# Estimates from a network trained on simulations for real and hypothetical materials (not calculations)

| crystal | symmetry | case | theory | remark | result |
|---|---|---|---|---|---|
| monolayer PtTe2 on IrTe2 | - | - | ML-r2SCAN+rVV10 | - | work per unit area to rigidly separate the interface 0.53 J/m² |
| Co2AuZn4 | I4/mmm | - | ML-r2SCAN | - | heat of formation -0.04 eV atom⁻¹ |
| ZrB12 on ZnTe(001) | - | - | ML-r2SCAN with HSE06 band edges | this method failed a lab check | φ_Bn 0.97 eV |
| Ta4Y4As3C3 | P21/m | - | ML-r2SCAN | - | predicted VBM–CBM gap 0.00 eV |
| Ho2S3 | Pnma | 300 K | ML-r2SCAN+rVV10 | - | lattice thermal conductivity κ_pure of isotopically pure material 3.4 W/(m K) |
| GaAuGeTe4 | I-4 | - | ML-r2SCAN and r2SCAN+rVV10 | - | ε_∞ 13.7 |
| amorphous Ta65Sb35 oxide | - | - | ML-r2SCAN | a learned potential made the glass | predicted bandgap energy with band tails included 3.39 eV |
| Mg2HgCdSe4 | I-42m | Y on Cd's site | ML-DD-RSH-CAM | further charges may be stable | E(0/+) - E_VBM 2.55 eV |
| Pt5SrP3 | Cmcm | (010) facet | an ML model of the study of adsorption in HSE06+D4 (starting from r2SCAN's structures) | - | F adsorption energy (HSE06+D4) -1.32 eV |
| K2P4O11 | P41212 | - | ML-GW (G0W0@r2SCAN) | - | predicted VBM–CBM gap 8.97 eV |
| In3Ba4Pd3Cs | P-6m2 | - | ML-r2SCAN+rVV10 | - | modulus of elasticity in shear 6.3 GPa |
| CrPrB4 | Pbam | point defect Cr_i | ML-HSE06 | further charges may be stable; 4f levels left out | E(0/+) - E_VBM 0.45 eV |
| film of crystalline IrTi on a-HfO2 | - | - | ML-r2SCAN | a learned potential made the glass; this method failed a lab check | effective work function (EWF) 4.10 eV |
| amorphous SiO2/HfO2 with a mixed-oxide dipole layer (50% Eu, 50% V, 10.9×10¹⁴ cations/cm²) | - | - | ML-r2SCAN | a learned potential made the glass; this method failed a lab check; the HfO2 is largely crystalline | V_th shift -0.274 V |
| Pd12Ni8Co16Fe9Hf3 | I-4m2 | - | ML-r2SCAN | - | modulus of elasticity in shear 74 GPa |
| Ti2Nd2O7 | P21 | Nd/Ti site exchange, charge: 0 | ML-r2SCAN | - | formation energy of a close antisite pair 3.03 eV |